Calculated results with some random noise added

Formula  Symmetry  Case  Theory  Remark  Result
beta-Si3N4  -  nearest-neighbor pair of interstitial O and a Ge_Si substitution  approximate HSE06  -  fixed-charge binding energy for Ge_Si(0) + O_i(0) → Ge_Si–O_i(0) 0.22 eV
GaSb-I  -  Si_Sb-V_Ga complex  approximate HSE06  Si_Sb–v_Ga can rearrange into a lower defect  charge-conserving binding energy for Si_Sb(-1) + v_Ga(-1) → Si_Sb–v_Ga(-2) -0.57 eV
diamond cubic Si  Fd-3m  Ga_Si-Sn_Si complex  approximate HSE06  -  binding energy (positive if they attract) (Ga_Si(-1) + Sn_Si(0) → Ga_Si–Sn_Si(-1)) -0.18 eV
α-quartz SiO2  P3221  V_O-V_Si pair  approximate HSE06  -  binding energy in the neutral charge state 4.99 eV